Machine-learning estimates, not calculations

TiN(100)/Na3OCl(100) junction
functional: ML-estimated r2SCAN+rVV10
remark: this method failed a lab check: work of separation
interfacial work of separation: 1.73 J/m^2

ScPt(111)/RuAl(111) junction
functional: ML-estimated r2SCAN+rVV10
interfacial work of separation: 4.34 J/m^2

BaNb4O6(001)/TbAs(100) junction
functional: ML-estimated r2SCAN+rVV10
interfacial work of separation: 1.79 J/m^2

InS(100)/CaHBr(001) junction
functional: ML-estimated r2SCAN+rVV10
interfacial work of separation: 0.23 J/m^2

ZnCN2(110)/KCuO2(110) junction
functional: ML-estimated r2SCAN+rVV10
interfacial work of separation: 0.52 J/m^2

TmTl(100)/Nb5N6(10-10) junction
functional: ML-estimated r2SCAN+rVV10
interfacial work of separation: 4.25 J/m^2

TiCoSb(110)/CaSe(100) junction
functional: ML-estimated r2SCAN+rVV10
interfacial work of separation: 0.85 J/m^2

Fm-3m Cu(110) on Pnma P2O5(100)
functional: ML-estimated r2SCAN+rVV10
remark: this method failed a lab check: work of separation
interfacial work of separation: 0.4 J/m^2

Ibam Ba2ZnBi2(010) on Pca21 HfO2(100)
functional: ML-estimated r2SCAN+rVV10
interfacial work of separation: 0.88 J/m^2

MoN(11-20)/Bi2Te2Se(0001) junction
functional: ML-estimated r2SCAN+rVV10
remark: this method failed a lab check: work of separation
interfacial work of separation: 1.22 J/m^2

TaSb2(001)/Te2O5(001) junction
functional: ML-estimated r2SCAN+rVV10
remark: this method failed a lab check: work of separation
interfacial work of separation: 2.56 J/m^2

BaCl2(001)/SrCaGe(001) junction
functional: ML-estimated r2SCAN+rVV10
interfacial work of separation: 0.91 J/m^2

δ-NbN(100)/Ge2Sb2Te5(0001) junction
functional: ML-estimated r2SCAN+rVV10
remark: this method failed a lab check: work of separation
interfacial work of separation: 0.82 J/m^2

Mg(10-10)/YB12(111) junction
functional: ML-estimated r2SCAN+rVV10
interfacial work of separation: 3.86 J/m^2

Tc(0001)/CaZnF4(001) junction
functional: ML-estimated r2SCAN+rVV10
remark: this method failed a lab check: work of separation
interfacial work of separation: 0.88 J/m^2

HoRh(111)/Sr2NI(0001) junction
functional: ML-estimated r2SCAN+rVV10
remark: this method failed a lab check: work of separation
interfacial work of separation: 0.75 J/m^2

Re(10-10)/Pd7Se4(010) junction
functional: ML-estimated r2SCAN+rVV10
interfacial work of separation: 3.23 J/m^2

C(111) (diamond structure)/Bi(0001) interface
functional: ML-estimated r2SCAN+rVV10
remark: this method failed its lab check
interfacial work of separation: 0.39 J/m^2

PrCd(110)/YZn(100) junction
functional: ML-estimated r2SCAN+rVV10
interfacial work of separation: 2.12 J/m^2

V3Si(100)/Pd2B(110) junction
functional: ML-estimated r2SCAN+rVV10
interfacial work of separation: 3.42 J/m^2

NiSb(10-10)/Ba4As2O(001) junction
functional: ML-estimated r2SCAN+rVV10
remark: this method failed a lab check: work of separation
interfacial work of separation: 1.18 J/m^2

PdAs2(110)/Na3OCl(110) junction
functional: ML-estimated r2SCAN+rVV10
remark: this method failed a lab check: work of separation
interfacial work of separation: 0.96 J/m^2

Os(0001) on WSi-ended W5Si3(110) (W5Si3 structure)
functional: ML-estimated r2SCAN+rVV10
remark: this method has passed no lab check, and failed one on pairs that react
interfacial work of separation: 5.08 J/m^2

Ta2C(10-10)/Ag2SO4(111) junction
functional: ML-estimated r2SCAN+rVV10
remark: this method failed a lab check: work of separation
interfacial work of separation: 3.02 J/m^2